Surrogate-model predictions

formula	theory	remark	ideal work of separation [J/m2]
Be(0001)–rutile-type GeO2(110) interface	surrogate r2SCAN+rVV10	this method failed a lab check: a work of adhesion's change between two substrates	1.19